Estimated by a model fitted to DFT

ML-predicted r2SCAN+rVV10 gives the D022 NbGa3 (001)/tetragonal Cr5B3 (001) interface a work of separation of 5.7 J/m².

ML-predicted r2SCAN+rVV10 predicts that the α-MoGe2 (001)/bcc V (100) interface has a work of separation of 4.9 J/m².

ML-predicted r2SCAN+rVV10 gives the tetragonal PdHg (110)/hexagonal BaAgP (11-20) interface (remark: this method failed a lab check: work of separation) a work of separation of 1.4 J/m².

ML-predicted r2SCAN+rVV10 gives the rhombohedral Ni3C (10-14)/hexagonal Zr5Al3C (10-10) interface a work of separation of 4.6 J/m².

ML-predicted r2SCAN+rVV10 gives Fddd TiGe2(001) on Fm-3m K2Te(111) (remark: this method failed a lab check: work of separation) a work of separation of 0.4 J/m².

ML-predicted r2SCAN+rVV10 gives P63/mmc Mg(0001) on P-6m2 LiPd(10-10) a work of separation of 2.8 J/m².

ML-predicted r2SCAN+rVV10 predicts that Fd-3m YNi2(100) on Ia-3 Sc2O3(100) (remark: this method failed a lab check: work of separation) has a work of separation of 2.5 J/m².

ML-predicted r2SCAN+rVV10 predicts that the cubic TmMg (100)/aragonite-type LaBO3 (101) interface (remark: this method failed a lab check: work of separation) has a work of separation of 1.6 J/m².

ML-predicted r2SCAN+rVV10 predicts that the rutile IrO2 (101)/orthorhombic GdAlO3 (110) interface (remark: this method failed a lab check: work of separation) has a work of separation of 2.4 J/m².

ML-predicted r2SCAN+rVV10 predicts that the B2 HoMg (100)/monoclinic Pt3Si (10-1) interface has a work of separation of 4.1 J/m².

ML-predicted r2SCAN+rVV10 predicts that the cubic KBr (100)/trigonal CaMg2Bi2 (10-11) interface has a work of separation of 0.3 J/m².

ML-predicted r2SCAN+rVV10 predicts that the rhombohedral Bi2Te2Se (0001)/cubic ZnS (110) interface has a work of separation of 0.3 J/m².